Surrogate-model predictions for known or invented materials (not first-principles results):

1. Br2La2N2OSi in C2/c, No. 15: ML-r2SCAN cohesive energy 5.78 eV/atom
2. Ge6K2O15Ti in Cc, No. 9: ML-r2SCAN hole mass (along c) 4.9 m_e
3. Co5Ni5Sc2 in P6/mmm, No. 191: ML-r2SCAN lowest plasma frequency 3.90 eV
4. V5Mn6Ge in Immm: ML-r2SCAN highest plasma frequency 3.51 eV